Surrogate-model predictions

{"compound": "Ga4GeO8(001) covered by SnSe(100) [Pnma]", "method": "ML-r2SCAN+rVV10", "ideal work of separation [J m⁻²]": 0.52}